These calculated values have been blurred a little, so none is exact

approximate HSE06 gives a F_i interstitial beside beryllium substituting for gallium in wurtzite GaN (remark: Be_Ga–F_i can rearrange into a lower defect; F_i can rearrange into a lower defect) a binding energy (positive if they attract) (between neutral defects) of 2.4 eV.
approximate r2SCAN gives interstitial S diffusion in Si3N4 (space group P63/m) (β-phase, charge 0) a long-range migration barrier (along [0 0 1]) of 0.64 eV.
approximate HSE06 predicts that the first-neighbour pair formed by a single Se vacancy and a vacant Se site in zinc-blende ZnSe has a +4/+2 level, VBM-referenced of 0.66 eV.
approximate HSE06 predicts that a Sc atom occupying a Si site paired with a C interstitial in 4H-SiC (space group P63mc) has an energy released by the reaction Sc_Si(-1) + C_i(0) → Sc_Si–C_i(-1) of 0.92 eV.
approximate HSE06 predicts that Al substituting for Zr next to Ga replacing a Zr atom in baddeleyite (ZrO2) (remark: the host may rearrange around Al_Zr–Ga_Zr(+2); the host may rearrange around Al_Zr–Ga_Zr(+1)) has an energy of the +2/+1 transition above the valence band top of 0.19 eV.
approximate HSE06 gives Hf on Al's site next to interstitial N in wurtzite AlN (space group P63mc) an energy gain upon Hf_Al(+1) + N_i(0) → Hf_Al–N_i(+1) of 1.27 eV.
approximate HSE06 predicts that the La_Hf-N_O pair in monoclinic HfO2 (space group P21/c) (remark: the host may rearrange around La_Hf–N_O(+3)) has a binding energy for La_Hf(-1) + N_O(+4) → La_Hf–N_O(+3) of 1.02 eV.
approximate r2SCAN predicts that N on interstitial sites in charge state -3 in wurtzite BeO has an energy barrier for diffusion (excluding formation) (in all three dimensions) of 2.86 eV.
approximate HSE06 predicts that Cl substituting for O in α-Al2O3 (space group R-3c) (remark: the host may rearrange around Cl_O(-1)) has a transition level for +1/-1 relative to the VBM of 7.85 eV.
approximate HSE06 gives the first-neighbour pair formed by P on the In sublattice and C occupying one P site in zinc-blende InP (space group F-43m) a 0/-1 charge-state transition energy above the VBM of 0.89 eV.
approximate HSE06 gives Au at a Si site beside Al substituting for Si in diamond cubic Si (space group Fd-3m) a binding energy, neutral complex from neutral partners of 1.65 eV.
approximate HSE06 predicts that a H_i interstitial in HfZrO4 (space group Pc) (an ordered alloy) has a thermodynamic +1/-1 level above the valence band of 3.58 eV.
approximate HSE06 predicts that a nearest-neighbor pair of substitutional Zn on the Ga sublattice and a Cu_Ga substitution in zinc-blende GaAs (space group F-43m) has a (-2/-3) level measured from the valence band maximum of 0.86 eV.
approximate HSE06 gives Si on Sc's site next to interstitial H in cubic Sc2O3 (space group Ia-3) a binding energy in the neutral charge state of 3.41 eV.
approximate HSE06 predicts that lithium substituting for gallium next to an extra, interstitial hydrogen atom in β-Ga2O3 has a binding energy (Fermi level at mid-gap) of 1.4 eV.
approximate HSE06 predicts that the nearest-neighbour configuration of an empty O lattice site and the H interstitial in α-quartz SiO2 (remark: v_O–H_i(+3) is lower with its parts further apart; v_O–H_i(+3) may not be converged) has a binding energy (positive if they attract) (v_O(+2) + H_i(+1) → v_O–H_i(+3)) of -1.86 eV.